Estimates, from a fitted model

# ML-estimated band gap [electronvolts]; ML-estimated melting point T_m [K]; ML-estimated average atomic volume [Å³]; ML-estimated modulus of rigidity [gigapascals]
Co<sub>4</sub>Tl<sub>2</sub>Zn<sub>2</sub>OsSe<sub>10</sub>: 0.74 1080 22 19.9
BaS<sub>0.6</sub>O<sub>1.4</sub>: 3.39 1568 20 25.1
BaSmCoO4: 1.73 1808 14.0 60
Tb<sub>5</sub>H<sub>12</sub>NO<sub>12</sub>: 4.99 1084 9.4 36.8
KAgH<sub>2</sub>WO<sub>5</sub>: 3.46 756 13.5 12.9
RbCd<sub>4</sub>In<sub>5</sub>Se<sub>12</sub>: 1.70 1116 29 13.3
ScZnGaS<sub>4</sub> (I-4, no. 82): 2.77 1434 21 27.0
KMgV<sub>3</sub>O<sub>9</sub>: 2.73 1213 14.8 27.0
Cs<sub>0.5</sub>Rb<sub>0.5</sub>Tl<sub>0.84</sub>Cl<sub>3</sub>: 2.70 623 32 7.1
Zn<sub>0.97</sub>W<sub>0.03</sub>O<sub>2</sub>: 4.17 1231 10.4 55
Tl<sub>2</sub>Hg<sub>2</sub>Fe<sub>0.8</sub>Pd<sub>0.2</sub>Cl<sub>8</sub>: 2.51 566 28 7.5
BaPt(PSe<sub>4</sub>)<sub>2</sub>: 1.66 1000 27 11.9
Sn<sub>0.19</sub>Ge<sub>0.81</sub>Se: 1.02 795 24 16.6
GaLa<sub>4</sub>TlO<sub>9</sub>: 3.59 1938 16.1 44.9
Ca<sub>2</sub>SiSe<sub>2</sub>O<sub>2</sub> (P2<sub>1</sub>/m, no. 11): 3.75 1452 19.7 28.9
ZrZnN<sub>2</sub>: 2.52 1996 12.4 88